Estimated by a model fitted to DFT

{"formula": "4H-SiC", "case": "complex formed by vanadium at the Si position and a Cu interstitial", "xc": "ML-predicted HSE06", "E_bind (vanadium_Si (q = -1) + Cu_i (q = -1) → (vanadium_Si-Cu_i) (q = -2), energy cost of separating the pair) [eV]": 0.51}
{"formula": "β-Si3N4", "case": "C_Si substitutional defect paired with Sn at a site normally held by Si at nearest-neighbour distance", "xc": "surrogate HSE06", "binding energy for E_F pinned at the conduction band's bottom [eV]": -0.78}
{"formula": "silicon", "case": "Ca_Si-V_Si pair carrying total charge 0", "xc": "ML-r2SCAN", "activation energy for migration [eV]": 2.48}
{"formula": "MgO", "sg": "Fm-3m", "case": "nearest-neighbor pair of substitutional yttrium on the magnesium sublattice and germanium in place of one magnesium atom", "xc": "surrogate HSE06", "energy lowering upon pairing, Ge_Mg(-2) + Y_Mg(+1) → Ge_Mg–Y_Mg(-1) [eV]": 1.32}
{"formula": "wurtzite GaN", "sg": "P63mc", "case": "nearest-neighbor pair of an extra, interstitial F atom and a Zr_Ga substitution", "xc": "ML-estimated HSE06", "remark": "shallow levels aren't counted", "transition level above valence band (+2/+1) [eV]": 0.22}
{"formula": "C", "sg": "Fd-3m", "case": "P on C's site next to interstitial O", "xc": "ML-HSE06", "remark": "shallow levels aren't counted", "+1/-1 charge-state transition energy above the VBM [eV]": 2.57}
{"formula": "SiGe, ordered as zinc blende (the real alloy is random)", "case": "extra O atom between lattice sites next to the Be_Si substitutional defect", "xc": "ML-estimated HSE06", "equilibrium binding energy at the conduction band's bottom [eV]": 0.22}
{"formula": "hexagonal La2O3", "case": "complex of chlorine on the oxygen site and germanium substituting for lanthanum", "xc": "ML-HSE06", "reaction energy gain for Cl_O(+3) + Ge_La(+1) → Cl_O–Ge_La(+4) [eV]": 0.65}
{"formula": "rutile TiO2", "case": "1NN complex of the B-on-Ti substitution with a single N interstitial", "xc": "ML-estimated HSE06", "binding energy (attraction positive) for B_Ti(0) + N_i(+4) → B_Ti–N_i(+4) [eV]": 1.96}
{"formula": "HfO2", "sg": "Pca21", "case": "vanadium migration by the interstitial mechanism, polar orthorhombic, charge +3", "xc": "surrogate r²SCAN", "migration barrier [eV]": 2.56}
{"formula": "zinc-blende ZnS", "case": "+1 state of Al on interstitial sites", "xc": "surrogate r2SCAN", "kinetic barrier to long-range diffusion [eV]": 1.08}
{"formula": "β-Ga2O3", "case": "vacancy on the Ga sublattice and the As-on-Ga substitution side by side", "xc": "ML-predicted HSE06", "remark": "shallow levels aren't counted", "(+2/+1) level measured from the valence band maximum [eV]": 0.72}
{"formula": "Al2O3", "case": "P_O–V_O complex in charge state +1, corundum", "xc": "surrogate HSE06", "migration enthalpy [eV]": 2.6}
{"formula": "bixbyite In2O3", "sg": "Ia-3", "case": "H_i defect with a single Mo atom replacing In as its nearest neighbour", "xc": "surrogate HSE06", "remark": "shallow levels aren't counted", "+2/+1 thermodynamic level (from VBM) [eV]": 2.59}
{"formula": "wurtzite AlN", "case": "substitutional boron on the aluminum sublattice next to tin in place of one aluminum atom", "xc": "ML-predicted HSE06", "complex binding energy for total charge +2 [eV]": -0.33}
{"formula": "cubic BN", "case": "1NN complex of Sn on the B sublattice with one H atom in an interstitial position", "xc": "estimated HSE06", "charge-conserving binding energy for Sn_B(+1) + H_i(+1) → Sn_B–H_i(+2) [eV]": -0.34}
{"formula": "HfZrO4", "sg": "Pc", "case": "nearest-neighbor pair of interstitial Zr and La replacing a Hf atom, an ordered alloy", "xc": "ML-HSE06", "binding energy when E_F lies at mid-gap [eV]": 1.08}
{"formula": "monoclinic ZrO2", "case": "complex of Ga on the Zr sublattice and a single Ag atom replacing Zr at nearest-neighbour separation", "xc": "ML-HSE06", "binding energy (attraction positive) for Ag_Zr(-2) + Ga_Zr(-1) → Ag_Zr–Ga_Zr(-3) [eV]": 0.17}
{"formula": "alpha-quartz SiO2", "case": "Cd_Si substitutional defect in the first coordination shell of N at a site normally held by O", "xc": "ML-HSE06", "remark": "shallow levels aren't counted", "thermodynamic charge transition level (-2/-3) from the valence band [eV]": 5.71}
{"formula": "YF3", "sg": "Pnma", "case": "Ta in interstitial configuration in charge state +5, orthorhombic", "xc": "ML-predicted r2SCAN", "diffusion barrier [eV]": 2.54}
{"formula": "HfSiO4", "sg": "I41/amd", "case": "C_i interstitial paired with a Co_i interstitial", "xc": "estimated HSE06", "energy released by the reaction C_i(0) + Co_i(+1) → C_i–Co_i(+1) [eV]": 1.15}
{"formula": "cubic Y2O3", "sg": "Ia-3", "case": "complex of Li at an Y site and W in place of one Y atom", "xc": "ML-HSE06", "remark": "shallow levels aren't counted", "transition level above valence band (0/-1) [eV]": 3.53}
{"formula": "zinc-blende GaAs", "case": "Sr_Ga-Y_Ga complex", "xc": "estimated HSE06", "remark": "shallow levels aren't counted", "+1/0 thermodynamic level below the CBM [eV]": 1.28}
{"formula": "α-quartz GeO2", "sg": "P3121", "case": "B on Ge's site next to P on Ge's site", "xc": "surrogate HSE06", "remark": "shallow levels aren't counted", "location of ε(+1/0) above the valence band edge [eV]": 1.01}